Surrogate-model predictions

[ML-estimated hybrid DFT (HSE06)] CaF2 (space group #225), interstitial Mo diffusion, fluorite-type, +1 charge state: migration barrier = 1.93 eV
[surrogate DFT (r2SCAN)] LaAlO3 (space group #167), interstitial Cr diffusion, rhombohedral, +3 charge state: migration barrier = 1.96 eV
[surrogate hybrid DFT (HSE06)] monoclinic ZrO2 (space group P21/c), Mg on Zr's site next to W on Zr's site: binding energy (positive if they attract) (Mg_Zr(-2) + W_Zr(-1) → Mg_Zr–W_Zr(-3)) = -0.25 eV
[surrogate hybrid DFT (HSE06)] tungstenite (WS2) (space group #194), W-site Mg paired with a vanadium interstitial defect: binding energy (positive if they attract) (Fermi level at the conduction band's bottom) = 2.01 eV